Estimates for ideal, clean interfaces

- B2 TiTc(110) on L12 ThRh3(110): ML-estimated r2SCAN+rVV10 work of separation 4.6 J/m²
- tetragonal zinc silicon arsenide (110) on cubic SrN2O6(110): ML-estimated r2SCAN+rVV10 work of separation 0.3 J/m²
- cubic actinium dihydride (110) on tetragonal cadmium silicon arsenide (101): ML-estimated r2SCAN+rVV10 (remark: this method failed a lab check: work of separation) work of separation 1.5 J/m²
- rhodium(001)–Ti-terminated pentatitanium trisilicide (10−11) interface: ML-estimated r2SCAN+rVV10 (remark: this method has passed no lab check, and failed one on pairs that react) work of separation 5.9 J/m²
- α-CdP2(100) on tetragonal CdZnTe2(100) [zincblende (110)]: ML-estimated r2SCAN+rVV10 work of separation 0.5 J/m²
- hexagonal beryllium(0001) on cubic scandium trialuminide (110): ML-estimated r2SCAN+rVV10 work of separation 2.4 J/m²
- hexagonal manganese bismuth (10-10) on rhombohedral aluminum fluoride (11-20): ML-estimated r2SCAN+rVV10 (remark: this method failed a lab check: work of separation) work of separation 0.4 J/m²
- delafossite PtCoO2(11-20) on face-centered cubic silver(100): ML-estimated r2SCAN+rVV10 work of separation 1.8 J/m²
- MAX-phase Ti2AlN(0001) on hexagonal titanium diboride (10-12): ML-estimated r2SCAN+rVV10 work of separation 4.5 J/m²
- Ta(110) on HfSi2(111) (C49 structure): ML-estimated r2SCAN+rVV10 (remark: this method has passed no lab check, and failed one on pairs that react) work of separation 4.2 J/m²
- cubic TmMg(100) on cubic tantalum nitride (100): ML-estimated r2SCAN+rVV10 work of separation 2.5 J/m²
- R-3m Bi(0001) on Pm-3m NdHg(100): ML-estimated r2SCAN+rVV10 work of separation 1.7 J/m²
- orthorhombic Ti9Se2(100) on cubic YZn(110): ML-estimated r2SCAN+rVV10 work of separation 2.8 J/m²
- copper(001)–tantalum pentoxide (100) interface: ML-estimated r2SCAN+rVV10 (remark: this method failed a lab check: a work of adhesion's change between two substrates) work of separation 1 J/m²
- Pnma HfSi(210) on Pmmn CuTe(001): ML-estimated r2SCAN+rVV10 work of separation 0.8 J/m²
- P63/mmc Zn(0001) on R-3c ScBO3(10-14): ML-estimated r2SCAN+rVV10 (remark: this method failed a lab check: work of separation) work of separation 0.5 J/m²
- fcc cobalt(100) on 2H-AgAlO2(11-20): ML-estimated r2SCAN+rVV10 (remark: this method failed a lab check: work of separation) work of separation 1.6 J/m²
- fcc lead(111) on rock-salt magnesium oxide (100): ML-estimated r2SCAN+rVV10 (remark: this method failed a lab check: work of separation) work of separation 0.4 J/m²
- P6/mmm LaZn5(10-10) on P63/mmc GaSe(0001): ML-estimated r2SCAN+rVV10 (remark: this method failed a lab check: work of separation) work of separation 0.7 J/m²
- Fm-3m Rh(110) on P4/nmm LaCuOS(101): ML-estimated r2SCAN+rVV10 (remark: this method failed a lab check: work of separation) work of separation 2.1 J/m²
- tetragonal Pd4Se(001) on pyrochlore lanthanum stannate (100): ML-estimated r2SCAN+rVV10 (remark: this method failed a lab check: work of separation) work of separation 2 J/m²
- rhombohedral LiPb(11-20) on cubic iron rhodium (110): ML-estimated r2SCAN+rVV10 work of separation 2.1 J/m²
- aluminum(001)–Y-terminated yttrium diboride (0001) interface: ML-estimated r2SCAN+rVV10 (remark: this method has passed no lab check, and failed one on pairs that react) work of separation 2.7 J/m²
- rhombohedral antimony telluride (0001) on rhombohedral gallium oxide (01-12): ML-estimated r2SCAN+rVV10 work of separation 0.4 J/m²
- orthorhombic LaAsTe(001) on rhombohedral thallium bismuth sulfide (10-14): ML-estimated r2SCAN+rVV10 work of separation 0.8 J/m²
- tungsten(110)–4H-type silicon carbide (10−10) interface: ML-estimated r2SCAN+rVV10 (remark: this method failed its lab check) work of separation 3.9 J/m²
- cubic LuRh2(110) on Chevrel-phase Mo3Te4(01-12): ML-estimated r2SCAN+rVV10 work of separation 1.9 J/m²
- hexagonal niobium diselenide (0001) on trigonal magnesium iodide (0001): ML-estimated r2SCAN+rVV10 (remark: this method failed a lab check: work of separation) work of separation 0.2 J/m²
- NaCl-type ThGe(100) on monoclinic CuAl(11-2): ML-estimated r2SCAN+rVV10 work of separation 2 J/m²
- Pmn21 Cu3AsS4(110) on P3121 BaZnO2(0001): ML-estimated r2SCAN+rVV10 work of separation 0.9 J/m²
- Pm-3n W(111) on R-3m RbHoSe2(0001): ML-estimated r2SCAN+rVV10 (remark: this method failed a lab check: work of separation) work of separation 0.5 J/m²
- Fm-3m YH2(111) on Pm-3m LiTl(111): ML-estimated r2SCAN+rVV10 work of separation 1.1 J/m²